# Estimates from a network trained on simulations for possibly hypothetical materials

With ML-HSE06 with spin–orbit coupling, we obtain for the GaAs1−xSbx (x = 0.1875)/Al0.375Ga0.625As0.0625Sb0.9375 interface on a (001) AlAs substrate (remark: this method failed a lab check) a valence band lineup (GaAs0.8125Sb0.1875 measured from Al0.375Ga0.625As0.0625Sb0.9375) of -0.63 eV.

Calculations on a C17H17ClN2O3(011) slab (No. 2) (from the bulk band edges) with ML-HSE06 hybrid DFT yield an IP of 5.93 eV.

Calculations on germanium-site yttrium in BaGe(PO4)2 (No. 12) (in the growth environment that most promotes this defect) with ML-r2SCAN with HSE06 band edges (remark: further charges may be stable) yield a formation energy (EF = Eg/2) of 1.09 eV.

Calculations on a-In20Se53Sn27 with ML-r2SCAN+rVV10 (remark: a learned potential made the glass) yield an energy of formation from the elements of -0.39 eV per atom.

Calculations on Ca4Zn18In3Pd3 (No. 191) with ML-r2SCAN meta-GGA yield a bulk modulus B of 77 GPa.

With ML-r2SCAN+rVV10, we obtain for amorphous Sn65Ni27H8 at 2.501 g/cm³ (remark: a learned potential made the glass) an energy of formation from the elements of 0.10 eV per atom.

Calculations on Hf6TaTi17Rh (No. 146) with ML-r2SCAN meta-GGA yield a bulk modulus B of 114 GPa.

With ML-r2SCAN meta-GGA, we obtain for a ScNbCo4Ir2(10-11) slab (No. 166) a surface formation energy of 2.34 J/m2.

With ML-r2SCAN meta-GGA, we obtain for a-Ta0.71Ge0.29O2.355 (remark: a learned potential made the glass) a dielectric constant κ (static) of 14.2.

With ML-r2SCAN meta-GGA, we obtain for WTi on amorphous ZrO2 with 4.5 O/nm² between them (remark: a learned potential made the glass) an unrelaxed work of separation of 4.00 J/m2.

With ML-r2SCAN meta-GGA, we obtain for Sr6ZnIn2Ga4Au2 (P63/mmc) a modulus of rigidity of 25.1 GPa.

With ML-HSE06 on a learned potential's paths, we obtain for gadolinium vacancy (V_Gd) diffusion in GdScO3 (No. 62) (ion charge: 3, path: the easiest) a migration barrier of 3.62 eV.

Calculations on Mg6Ni3Fe2O12 (C2/m) with ML-r2SCAN+U+rVV10 and HSE06 yield a static εr of 11.8.

Calculations on Rb3UPu3S8 (No. 5) with ML-r2SCAN+rVV10 yield an estimated electronic band gap of 0.20 eV.

Calculations on Rh2Ga9 (No. 36) with ML-r2SCAN meta-GGA yield an estimated electronic band gap of 0.00 eV.

Calculations on SrLaAl2Ga3O10 (No. 7) with ML-r2SCAN meta-GGA yield a directionally averaged lattice thermal conductivity κl at 300 K for a monoisotopic composition (Peierls–Boltzmann equation, r2SCAN) of 1.87 W/(m K).

Calculations on the (10-12) surface of K2NiZn6 (P321) with ML-r2SCAN+rVV10 yield a work function of 2.97 eV.

Calculations on a SrRhO2(001) slab (No. 63) with ML-RPBE yield a N adsorption energy (RPBE) of 1.05 eV.

With ML-r2SCAN+U, we obtain for Li2FeTiO4 (No. 9) an effective mass of holes of 16.5 m₀.

With ML-r2SCAN meta-GGA, we obtain for a C4H6CoO6(010) slab (No. 14) a surface formation energy of 0.28 J/m2.

With ML-r2SCAN meta-GGA, we obtain for a Rb2SiS3(11-1) slab (No. 12) an IP of 4.54 eV.

With ML-r2SCAN+rVV10, we obtain for C16H12Cl2OS (P21) an effective mass of holes of 8.6 m₀.

Calculations on CsAuTe3 (No. 15) with ML-r2SCAN+rVV10 yield a ΔEf of -0.47 eV per atom.

Calculations on tantalum-site hafnium in TlTaS3 (No. 62) (in the growth environment that most promotes this defect) with ML-r2SCAN with HSE06 band edges (remark: further charges may be stable) yield a formation energy (EF = Eg/2) of 0.39 eV.